Predictions of a model fitted to DFT for materials that may not exist (not calculations)

[ML-r²SCAN+rVV10] Na6Po2Br7Cl7 [Cm]: hole effective mass m_h* = 3.11 m_0